Machine-learning estimates, not calculations

According to ML-estimated r2SCAN, Ti-site K with an adjacent Ti vacancy in TiN in Fm-3m (rock-salt) has a migration barrier of 3.71 eV.
At the ML-r2SCAN level, As atom at an interstitial site [+1] in diamond shows an activation energy for migration of 4.01 eV.
At the ML-HSE06 level, a complex of a calcium atom occupying a gallium site and selenium at an arsenic site in zinc-blende GaAs shows an energy gain upon Ca_Ga(-1) + Se_As(+1) → Ca_Ga–Se_As(0) of 0.66 eV.
According to ML-predicted HSE06, Zr incorporated on the Hf sublattice complexed with vanadium in an interstitial position in monoclinic hafnium oxide in P21/c (remark: shallow levels aren't counted) has a transition level above valence band (+3/+2) of 2.46 eV.
At the ML-estimated HSE06 level, Cr on interstitial sites in charge state +2 in BN (zinc-blende) shows a long-range migration barrier of 2.58 eV.
According to surrogate HSE06, the C_Ge-C_i pair in rutile GeO2 has a binding energy (positive if they attract) (C_Ge(0) + C_i(0) → C_Ge–C_i(0)) of 2.76 eV.
According to estimated HSE06, a nearest-neighbor pair of Y replacing a Si atom and a C_N substitution in β-Si3N4 has a binding energy associated with C_N(+1) + Y_Si(+1) + h⁺ → C_N–Y_Si(+3) of 1.35 eV.
According to ML-HSE06, B on Si's site next to Cd on Si's site in α-quartz SiO2 has a binding energy of the complex formed via B_Si(0) + Cd_Si(0) → B_Si–Cd_Si(0) of 1.72 eV.
At the ML-predicted HSE06 level, the C-on-Al substitution as a nearest neighbour of Zn occupying one La site in rhombohedral LaAlO3 shows a binding energy in the neutral charge state of 5.08 eV.
At the ML-HSE06 level, P_i^0 in SiGe (ordered zinc-blende) shows a long-range migration barrier of 0.71 eV.
At the ML-estimated r2SCAN level, diffusing Sn interstitials carrying total charge +4 in ZrSiO4 in I41/amd (zircon-type) shows a diffusion barrier of 1.23 eV.
At the surrogate HSE06 level, a Si vacancy beside Ag replacing a Si atom in 3C-SiC in F-43m (remark: shallow levels aren't counted) shows a transition level for +1/0 relative to the VBM of 0.29 eV.
According to estimated HSE06, a complex of Ca at a Zr site and Y on the Zr site in HfZrO4 in Pc (an ordered alloy) (remark: shallow levels aren't counted) has a ε(+1/0) above the valence band maximum of 0.61 eV.
According to surrogate HSE06, the N-on-O substitution directly beside one Na atom in an interstitial position in bixbyite In2O3 (remark: shallow levels aren't counted) has a ε(+2/+1) measured down from the conduction band edge of 1.3 eV.
At the ML-estimated HSE06 level, a complex of Ag on the Al site and Ti in place of one Al atom in 2H-AlN shows a binding energy (positive if they attract) (Ag_Al(-2) + Ti_Al(0) → Ag_Al–Ti_Al(-2)) of 0.26 eV.
At the estimated HSE06 level, a complex of the N-on-O substitution and the F interstitial at nearest-neighbour separation in hafnon, HfSiO4 shows a binding energy (attraction positive) for N_O(+2) + F_i(0) → N_O–F_i(+2) of 2.95 eV.